1. orthorhombic Ba₂Zn₅Ge₃ (barium zinc germanide) (Ibam): ML-r2SCAN plasma frequency ω_p 3.30 eV